Surrogate-model predictions for materials that may not exist.

RbNa₂AcS₃ in P1̄; ML-PBEsol; modulus of rigidity: 16 GPa
CuGaSiSe₄ in I4̄; ML-r2SCAN; modulus of rigidity: 28 GPa